Machine-learning estimates, not calculations

With ML-predicted HSE06, we obtain for one N atom in an interstitial position with a single In atom replacing Hf as its nearest neighbour in m-HfO2 a binding energy of the +2 complex of 1.35 eV.
Calculations on an extra Be atom between lattice sites and the H_i defect side by side in α-GaN with ML-estimated HSE06 yield a E_B (neutral) of 2.79 eV.
Calculations on a vacancy of N next to interstitial K in 2H-AlN with ML-HSE06 yield a binding energy (positive if they attract) (between neutral defects) of 2.94 eV.
With surrogate HSE06, we obtain for the Al_Si-N_i pair in diamond cubic Si (Fd-3m) a binding energy at E_F = the conduction band's bottom of 0.22 eV.
With ML-HSE06, we obtain for the 1NN complex of Al substituting for Sn with the Si-on-Sn substitution in rutile SnO2 a binding energy, neutral complex from neutral partners of 0.51 eV.
Calculations on K on Zr's site next to P on Hf's site in Hf0.5Zr0.5O2 in hafnia's polar orthorhombic form, with Hf and Zr in alternate (001) planes with estimated HSE06 yield a complex binding energy for total charge -2 of 1.54 eV.
Calculations on Mg substituting for In and S occupying one O site on neighbouring sites in bixbyite In2O3 (Ia-3) with ML-HSE06 yield a pair binding energy (Mg_In(-1) + S_O(+2) → Mg_In–S_O(+1)) of 1.42 eV.
Calculations on one Fe atom in an interstitial position with substitutional Ag on the In site as its nearest neighbour in cubic InP (F-43m) with ML-estimated HSE06 yield an association energy for Ag_In(-1) + Fe_i(+1) → Ag_In–Fe_i(0) of 1.34 eV.
Calculations on Cl on the O sublattice paired with interstitial Cu at nearest-neighbour distance in α-Al2O3 (R-3c) with surrogate HSE06 yield a pair binding energy (Cl_O(-1) + Cu_i(-1) → Cl_O–Cu_i(-2)) of 0.85 eV.
With surrogate HSE06, we obtain for a nearest-neighbor pair of substitutional Nb on the W sublattice and Be in place of one W atom in 2H-WS2 (P63/mmc) a binding energy (positive if they attract) (Be_W(-1) + Nb_W(-1) → Be_W–Nb_W(-2)) of -0.31 eV.
Calculations on the Sn_Si-Zn_Si complex in orthorhombic Si2N2O with ML-HSE06 yield a binding energy with the Fermi level at mid-gap of 0.06 eV.
With surrogate HSE06, we obtain for one Be atom in an interstitial position next to an interstitial N atom in alpha-quartz SiO2 an energy released by the reaction Be_i(+2) + N_i(0) → Be_i–N_i(+2) of 0.79 eV.
Calculations on a complex of C in place of one Se atom and Ti at a Zn site in sphalerite ZnSe with ML-predicted HSE06 yield a neutral binding energy of 2.94 eV.
Calculations on the V_In defect next to the Cu-on-Ga substitution in CuAu-I ordered InGaAs2 (P-4m2) (an ordered alloy) with surrogate HSE06 yield a E_B (neutral) of 0.81 eV.
Calculations on the Te_O-Na_i complex in cubic CeO2 with ML-estimated HSE06 yield a binding energy (positive if they attract) (Te_O(0) + Na_i(+1) → Te_O–Na_i(+1)) of 0.33 eV.
Calculations on the 1NN complex of an extra F atom between lattice sites with a single Fe atom replacing Zr in monoclinic ZrO2 with estimated HSE06 yield a pair binding energy for a Fermi level at the conduction band's bottom of -0.14 eV.